Estimated by a model fitted to DFT

| formula | case | method | binding energy (positive if they attract) (Fermi level at the conduction band's bottom) [eV] |
|---|---|---|---|
| 4H-carborundum | pair made of Sc incorporated on the C sublattice and Cl in an interstitial position (Sc_C–Cl_i) | estimated hybrid DFT (HSE06) | 0.42 |